A fitted model's guesses for real and hypothetical materials (not calculations).

Compound; Method; Remark; Work of separation [J/m²]
tetragonal ruthenium dioxide (110) grown on cubic indium phosphide (100); ML-r2SCAN+rVV10; this method failed a lab check; 1.88
P63/mmc Ru2B3(10-10) on P42/mnm SnO2(100); ML-r2SCAN+rVV10; this method failed a lab check; 2.42
cubic palladium(100) grown on tetragonal HgCdTe2(112) [zincblende (110)]; ML-r2SCAN+rVV10; this method failed a lab check; 2.20
P63/mmc Ti(10-10) on R-3m Bi2Te3(0001); ML-r2SCAN+rVV10; this method failed a lab check; 2.44
P63/mmc AuSn(0001) on Pm-3m ScAl3(100), fit 2; ML-r2SCAN+rVV10; this method failed a lab check; 2.43
orthorhombic Na2PtO2(001) grown on rhombohedral copper aluminum oxide (01-12); ML-r2SCAN+rVV10; this method failed a lab check; 0.86
cubic gallium arsenide (110) grown on cubic lead sulfide (110), fit 4; ML-r2SCAN+rVV10; this method failed a lab check; 0.74
orthorhombic dicobalt silicide (001) grown on selenium trioxide (0001) (R-3c), fit 2; ML-r2SCAN+rVV10; this method failed a lab check; 4.69
orthorhombic dicesium trisulfide (010) grown on cubic manganese selenide (100); ML-r2SCAN+rVV10; this method failed a lab check; 0.44
orthorhombic ruthenium diboride (110) grown on cubic boron arsenide (110); ML-r2SCAN+rVV10; this method failed a lab check; 2.30
Fm-3m Cs2TeBr6(100) on Cmcm InVO4(011); ML-r2SCAN+rVV10; this method failed a lab check; 0.39
Pnma SrZrO3(010) on P63mc MgTe(10-10); ML-r2SCAN+rVV10; this method failed a lab check; 0.97
orthorhombic Y3GaO6(110) grown on hexagonal sodium phosphide (10-10), fit 2; ML-r2SCAN+rVV10; this method failed a lab check; 0.90
orthorhombic nickel germanide (011) grown on hexagonal AlTi4N3(0001), fit 2; ML-r2SCAN+rVV10; this method failed a lab check; 3.93
F-43m AlSb(110) on P-3m1 HfTe2(0001); ML-r2SCAN+rVV10; this method failed a lab check; 0.21
rhombohedral PtCoO2(0001) grown on cubic barium oxide (100); ML-r2SCAN+rVV10; this method failed a lab check; 1.97
orthorhombic scandium digermanide (001) grown on cubic copper(100); ML-r2SCAN+rVV10; this method failed a lab check; 2.62
hexagonal tungsten diboride (0001) grown on trigonal Ge2As2Te5(0001); ML-r2SCAN+rVV10; this method failed a lab check; 2.33
cubic cobalt disulfide (100) grown on rhombohedral cadmium cyanamide (01-12); ML-r2SCAN+rVV10; this method failed a lab check; 0.53
hexagonal tungsten carbide (10-11) grown on tetragonal lead titanate (210); ML-r2SCAN+rVV10; this method failed a lab check; 2.62
C2/m Sr2Ru3O10(100) on P63/mmc MoTe2(0001), fit 2; ML-r2SCAN+rVV10; this method failed a lab check; 0.38
Fm-3m CaSe(100) on Fd-3m Bi2Ru2O7(100); ML-r2SCAN+rVV10; this method failed a lab check; 0.94
orthorhombic zirconium(IV) nitride (100) grown on tetragonal PaAs2(001); ML-r2SCAN+rVV10; this method failed a lab check; 1.56
Pm-3m ZrIr3(110) on R-3c LaAlO3(01-12); ML-r2SCAN+rVV10; this method failed a lab check; 2.14
orthorhombic ruthenium diboride (100) grown on rhombohedral CaGa2As2(11-20); ML-r2SCAN+rVV10; this method failed a lab check; 1.88
hexagonal magnesium telluride (10-10) grown on cubic LiAlGe(110); ML-r2SCAN+rVV10; this method failed a lab check; 0.66
cubic barium selenide (100) grown on trigonal silica(10-10); ML-r2SCAN+rVV10; this method failed a lab check; 1.42
hexagonal strontium(10-11) grown on tetragonal Ca4P2O(001); ML-r2SCAN+rVV10; this method failed a lab check; 0.66
hexagonal carbon(0001) grown on hexagonal barium nickelate (10-10); ML-r2SCAN+rVV10; this method failed a lab check; 0.32
R-3m CuAlO2(01-12) on P21/c Pt5Se4(001); ML-r2SCAN+rVV10; this method failed a lab check; 0.70
cubic zinc sulfide (110) grown on hexagonal SrAs(10-10); ML-r2SCAN+rVV10; this method failed a lab check; 0.95
hexagonal Nb2AlC(0001) grown on tetragonal PZT 50/50 (110) [perovskite (100)]; ML-r2SCAN+rVV10; this method failed a lab check; 2.70